Estimated by a model fitted to DFT

ML-estimated r2SCAN+rVV10 gives the trigonal Ta2C(01-11)/B2 NdCd(111) interface a work of separation of 2.58 J/m².
ML-estimated r2SCAN+rVV10 predicts that the cubic YMg(100)/orthorhombic In4Se3(010) interface (remark: this method failed a lab check: work of separation) has a work of separation of 1.89 J/m².
ML-estimated r2SCAN+rVV10 gives P42/mnm CoGa3(100) on I4/mmm Sr2ZnN2(001) (remark: this method failed a lab check: work of separation) a work of separation of 1.31 J/m².
ML-estimated r2SCAN+rVV10 gives the CuAu(101)/ScB2(10−11) interface (remark: this method has passed no lab check, and failed one on pairs that react) a work of separation of 2.97 J/m².
ML-estimated r2SCAN+rVV10 gives the monoclinic ZrTe3(001)/cubic Laves phase YRh2(100) interface a work of separation of 1.72 J/m².
ML-estimated r2SCAN+rVV10 predicts that the tetragonal FePt(101)/monoclinic NbSe3(10-1) interface has a work of separation of 1 J/m².
ML-estimated r2SCAN+rVV10 gives CoAl(110) on NaTaO3(010) (orthorhombic perovskite structure) (remark: this method failed a lab check: a work of adhesion's change between two substrates) a work of separation of 0.6 J/m².
ML-estimated r2SCAN+rVV10 predicts that the cubic ZrB12(110)/TiSi2(021) (Cmcm) interface has a work of separation of 2.86 J/m².
ML-estimated r2SCAN+rVV10 predicts that Cmcm TiSi2(010) on I4/mmm Ca4P2O(001) (remark: this method failed a lab check: work of separation) has a work of separation of 1.17 J/m².
ML-estimated r2SCAN+rVV10 gives the tetragonal CuInS2(110)/rhombohedral KLuS2(10-14) interface a work of separation of 0.65 J/m².
ML-estimated r2SCAN+rVV10 predicts that Cd(0001) on C-ended W2C(110) (ζ-Fe2N structure) (remark: this method has passed no lab check, and failed one on pairs that react) has a work of separation of 1.69 J/m².
ML-estimated r2SCAN+rVV10 predicts that the Li(110)/NbC(110) interface (remark: this method has passed no lab check, and failed one on pairs that react) has a work of separation of 2.76 J/m².
ML-estimated r2SCAN+rVV10 gives the CsCl-type ErMg(100)/monoclinic HfZrO4(001) [ferroelectric hafnia (100)] interface (remark: this method failed a lab check: work of separation) a work of separation of 3.18 J/m².
ML-estimated r2SCAN+rVV10 predicts that the orthorhombic AlO2H(100)/tetragonal PrSF(001) interface has a work of separation of 0.37 J/m².
ML-estimated r2SCAN+rVV10 gives the hexagonal ScB2(0001)/cubic InSb(111)A interface (remark: this method failed a lab check: work of separation) a work of separation of 2.23 J/m².
ML-estimated r2SCAN+rVV10 predicts that the Ce(001)/LaInO3(100) interface (remark: this method failed a lab check: a work of adhesion's change between two substrates) has a work of separation of 2.81 J/m².
ML-estimated r2SCAN+rVV10 predicts that the tetragonal MoO2(100)/tetragonal Ta5Ge3(101) interface has a work of separation of 3.14 J/m².
ML-estimated r2SCAN+rVV10 predicts that Fm-3m PtIn2(110) on I41md NbAs(001) has a work of separation of 3.06 J/m².
ML-estimated r2SCAN+rVV10 gives Fm-3m Co2MnGa(110) on Fm-3m ScAs(100) a work of separation of 2.3 J/m².
ML-estimated r2SCAN+rVV10 gives the Pt(111)/SnO(001) interface (remark: this method failed a lab check: a work of adhesion's change between two substrates) a work of separation of 2.3 J/m².
ML-estimated r2SCAN+rVV10 gives the monoclinic CuAl(11-2)/cubic SnF3(110) interface (remark: this method failed a lab check: work of separation) a work of separation of 1.98 J/m².
ML-estimated r2SCAN+rVV10 predicts that the monoclinic MgWO4(110)/cubic ZrO2(110) interface has a work of separation of 2.54 J/m².
ML-estimated r2SCAN+rVV10 gives P-3m1 Ni2In3(10-10) on C2/m MgV2O6(10-1) (remark: this method failed a lab check: work of separation) a work of separation of 0.85 J/m².
ML-estimated r2SCAN+rVV10 gives the bct In(101)/tetragonal CdSnP2(101) interface (remark: this method failed a lab check: work of separation) a work of separation of 1.04 J/m².
ML-estimated r2SCAN+rVV10 predicts that P4/mbm Hf3Si2(110) on P-31m SrSb2O6(10-11) (remark: this method failed a lab check: work of separation) has a work of separation of 4.26 J/m².
ML-estimated r2SCAN+rVV10 gives the cubic GaAs(110)/mullite-type Bi2Al4O9(010) interface a work of separation of 0.5 J/m².
ML-estimated r2SCAN+rVV10 predicts that the tetragonal MnPd(001)/L12 ThRh3(100) interface has a work of separation of 5.55 J/m².
ML-estimated r2SCAN+rVV10 predicts that the cubic LaZn(110)/cubic BaSnO3(110) interface (remark: this method failed a lab check: work of separation) has a work of separation of 2.92 J/m².
ML-estimated r2SCAN+rVV10 predicts that the matlockite-type BaHCl(001)/tetragonal BaS3(001) interface has a work of separation of 0.24 J/m².
ML-estimated r2SCAN+rVV10 gives the K(110)/Bi2O3(010) interface (remark: this method failed a lab check: a work of adhesion's change between two substrates) a work of separation of 0.7 J/m².
ML-estimated r2SCAN+rVV10 predicts that the ferroelectric orthorhombic HfO2(110)/wolframite-type InNbO4(110) interface has a work of separation of 3.12 J/m².
ML-estimated r2SCAN+rVV10 gives the pyrochlore Bi2Ru2O7(111)/trigonal Ge2As2Te5(0001) interface (remark: this method failed a lab check: work of separation) a work of separation of 0.71 J/m².